{"compound": "ZrNCl monolayer supported on Ta(111)", "method": "ML-r²SCAN+rVV10 with HSE06 band edges", "remark": "this method failed a lab check", "electron barrier height [eV]": -0.14}
{"compound": "arsenene monolayer supported on W(100)", "method": "ML-r²SCAN+rVV10 with HSE06 band edges", "remark": "this method failed a lab check", "electron barrier height [eV]": 1.16}
{"compound": "BiOI monolayer supported on AuAl2(111)", "method": "ML-r²SCAN+rVV10 with HSE06 band edges", "remark": "this method failed a lab check", "electron barrier height [eV]": -0.55}
{"compound": "ZrS3 monolayer supported on Td-WTe2", "method": "ML-r²SCAN+rVV10 with HSE06 band edges", "remark": "this method failed a lab check", "electron barrier height [eV]": 0.20}
{"compound": "monolayer GaS on Ti2CCl2", "method": "ML-r²SCAN+rVV10 with HSE06 band edges", "remark": "this method failed a lab check", "electron barrier height [eV]": 1.10}
{"compound": "monolayer BiOCl on graphite", "method": "ML-r²SCAN+rVV10 with HSE06 band edges", "remark": "this method failed a lab check", "electron barrier height [eV]": -0.01}
{"compound": "Sb2Te3 monolayer supported on Os(10-10)", "method": "ML-r²SCAN+rVV10 with HSE06 band edges", "remark": "this method failed a lab check", "electron barrier height [eV]": -0.06}
{"compound": "monolayer GeS on RuO2(110)", "method": "ML-r²SCAN+rVV10 with HSE06 band edges", "remark": "this method failed a lab check", "electron barrier height [eV]": 1.50}
{"compound": "monolayer InSe on Ni(100)", "method": "ML-r²SCAN+rVV10 with HSE06 band edges", "remark": "this method failed a lab check", "electron barrier height [eV]": 0.58}
{"compound": "BiOCl monolayer supported on Hf(0001)", "method": "ML-r²SCAN+rVV10 with HSE06 band edges", "remark": "this method failed a lab check", "electron barrier height [eV]": 0.33}
{"compound": "PtSe2 monolayer supported on CuZn(110)", "method": "ML-r²SCAN+rVV10 with HSE06 band edges", "remark": "this method failed a lab check", "electron barrier height [eV]": 0.89}
{"compound": "InSe monolayer supported on Zn(0001)", "method": "ML-r²SCAN+rVV10 with HSE06 band edges", "remark": "this method failed a lab check", "electron barrier height [eV]": 0.21}
{"compound": "monolayer ZrSe2 on Ni(100)", "method": "ML-r²SCAN+rVV10 with HSE06 band edges", "remark": "this method failed a lab check", "electron barrier height [eV]": 0.32}
{"compound": "monolayer Bi2Se3 on Ru(11-20)", "method": "ML-r²SCAN+rVV10 with HSE06 band edges", "remark": "this method failed a lab check", "electron barrier height [eV]": -0.45}
{"compound": "MoSSe monolayer (S side down) supported on VTe2", "method": "ML-r²SCAN+rVV10 with HSE06 band edges", "remark": "this method failed a lab check", "electron barrier height [eV]": 0.53}
{"compound": "MoTe2 monolayer supported on Sc(0001)", "method": "ML-r²SCAN+rVV10 with HSE06 band edges", "remark": "this method failed a lab check", "electron barrier height [eV]": 0.60}
{"compound": "ZrSe2 monolayer supported on Ti2CCl2", "method": "ML-r²SCAN+rVV10 with HSE06 band edges", "remark": "this method failed a lab check", "electron barrier height [eV]": 0.23}
{"compound": "monolayer MoTe2 on Zn(0001)", "method": "ML-r²SCAN+rVV10 with HSE06 band edges", "remark": "this method failed a lab check", "electron barrier height [eV]": 0.49}
{"compound": "SnS monolayer supported on TaN(110)", "method": "ML-r²SCAN+rVV10 with HSE06 band edges", "remark": "this method failed a lab check", "electron barrier height [eV]": 1.06}
{"compound": "BiOI monolayer supported on Ti3C2Cl2", "method": "ML-r²SCAN+rVV10 with HSE06 band edges", "remark": "this method failed a lab check", "electron barrier height [eV]": -0.11}
{"compound": "SnO monolayer supported on TiSe2", "method": "ML-r²SCAN+rVV10 with HSE06 band edges", "remark": "this method failed a lab check", "electron barrier height [eV]": 3.02}
{"compound": "α-In2Se3 monolayer (octahedral In down) supported on TaN(100)", "method": "ML-r²SCAN+rVV10 with HSE06 band edges", "remark": "this method failed a lab check", "electron barrier height [eV]": -0.29}
{"compound": "α-In2Se3 monolayer (tetrahedral In down) supported on Mo(111)", "method": "ML-r²SCAN+rVV10 with HSE06 band edges", "remark": "this method failed a lab check", "electron barrier height [eV]": 0.39}
{"compound": "BiOBr monolayer supported on WSi2(110)", "method": "ML-r²SCAN+rVV10 with HSE06 band edges", "remark": "this method failed a lab check", "electron barrier height [eV]": -0.56}